# Properties predicted by machine learning for materials that may not exist (not calculations)

formula & symmetry & theory & average electron effective mass [m_0] \\
\hline
Y$_{4}$Si$_{12}$Sn$_{2}$Sb$_{4}$O$_{13}$ & P2$_{1}$ & ML-r²SCAN & 0.6 \\
LiH$_{2}$SI & Pmma & ML-r2SCAN+rVV10 & 0.5 \\
Ca3MoS6 & R-3 & ML-r2SCAN+rVV10 & 1.1 \\
Rb$_2$KHTe & #123 & ML-r2SCAN+rVV10 & 0.5 \\
MgCa$_{2}$BaSi$_{2}$O$_{8}$ & P$\bar{3}$m1 & ML-r²SCAN & 0.5 \\
GaSrLa3MnO8 & Amm2 & ML-r2SCAN+U & 0.7 \\
LiBi4Ta3O14 & C2/c & ML-r²SCAN & 1.1 \\
V$_{2}$YLaO$_{8}$ & I$\bar{4}$m2 & ML-r²SCAN & 1.1 \\